Machine-learning estimates, not calculations

compound, space group, system, functional, remark, result
α-Al2O3, R-3c, Sc on Al's site next to Sn on Al's site, estimated HSE06 hybrid DFT, shallow levels aren't counted, transition level below conduction band (+1/-1) 2.44 eV
zirconium(IV) silicate (ZrSiO4), I4_1/amd, O interstitial paired with a substitutional B impurity at the Si site, ML-HSE06 hybrid DFT, shallow levels aren't counted, transition level below conduction band (+2/+1) 6.35 eV